According to ML-r2SCAN+rVV10, the (111) surface of S53W26 (#8) has an ionization potential of 5.2 eV.

At the ML-r²SCAN level, the (10-14) surface of NaO2Sm (#166) (remark: 4f levels left out) shows an ionization potential of 4.5 eV.

According to ML-r2SCAN+rVV10, the (100) surface of zinc silicon nitride (#92) has an ionization potential of 5.6 eV.

At the ML-r2SCAN+rVV10 level, the (100) surface of Be3GeLu2Se4 (#5) shows an ionization potential of 4.8 eV.

At the ML-r²SCAN level, the (201) surface of Ca3Mo4O16Sr (#4) shows an ionization potential of 7.3 eV.

According to ML-r²SCAN, the (010) surface of HfMnO4 (Pmc21) has an ionization potential of 7.4 eV.

According to ML-r²SCAN, the (100) surface of O3PbPo (#221) has an ionization potential of 4.9 eV.

At the ML-r2SCAN+rVV10 level, the (100) surface of magnesium indium selenide (#62) shows an ionization potential of 6.3 eV.

According to ML-r2SCAN+rVV10, the (021) surface of Be7SiN6 (C222) has an ionization potential of 5.2 eV.

At the ML-r²SCAN level, the (01-12) surface of O6RuSr4 (#167) shows an ionization potential of 1.9 eV.

At the ML-r2SCAN+U level, the (100) surface of CaLu2O4 (#12) shows an ionization potential of 5.0 eV.

According to ML-r2SCAN+rVV10, the (100) surface of Rb4Hg6GeSe5S5 (P-1) has an ionization potential of 5.0 eV.

At the ML-r²SCAN level, the (121) surface of GaO3Tl (#62) shows an ionization potential of 6.9 eV.

At the ML-r²SCAN level, the (102) surface of Al2CsCuS4 (#121) shows an ionization potential of 4.3 eV.

According to ML-r2SCAN+rVV10, the (001) surface of ErPSe4 (#88) (remark: 4f levels left out) has an ionization potential of 6.1 eV.

According to ML-r²SCAN, the (001) surface of Y7Nb3W4N30 (P-1) has an ionization potential of 5.4 eV.